At the ML-r2SCAN+rVV10 level, Ca₄ClFHg₃O₇ [P2/m] shows a magnetization M of 0.000 μB/atom. At the ML-r2SCAN+rVV10 level, Pt₃Se₄ [C2/m] shows a resistivity–mean free path product (ρλ) of 24.2 ×10⁻¹⁶ Ω m².